Predictions of a model fitted to DFT (not calculations)

[ML-r2SCAN+rVV10 with HSE06 band edges] monolayer Bi2Se3 on Tl(0001) (remark: this method failed a lab check): Schottky barrier Φ_n = -0.9 eV
[ML-r2SCAN+rVV10 with HSE06 band edges] Ru(112̄0)/single-layer SnS₂ contact (remark: this method failed a lab check): Schottky barrier Φ_n = 0.7 eV
[ML-r2SCAN+rVV10 with HSE06 band edges] Pt₃Sn(111)/single-layer PtTe₂ contact (remark: this method failed a lab check): Schottky barrier Φ_n = 0.9 eV
[ML-r2SCAN+rVV10 with HSE06 band edges] monolayer SnSe2 on In(101) (remark: this method failed a lab check): Schottky barrier Φ_n = 0.0 eV
[ML-r2SCAN+rVV10 with HSE06 band edges] In(101)/single-layer WSe₂ contact (remark: this method failed a lab check): Schottky barrier Φ_n = 0.5 eV
[ML-r2SCAN+rVV10 with HSE06 band edges] monolayer Bi2Te3 on Sb(01-12) (remark: this method failed a lab check): Schottky barrier Φ_n = -0.6 eV
[ML-r2SCAN+rVV10 with HSE06 band edges] monolayer PbI2 on NbC(100) (remark: this method failed a lab check): Schottky barrier Φ_n = -0.5 eV
[ML-r2SCAN+rVV10 with HSE06 band edges] Sn(100)/single-layer MoSSe (S side down) contact (remark: this method failed a lab check): Schottky barrier Φ_n = 0.3 eV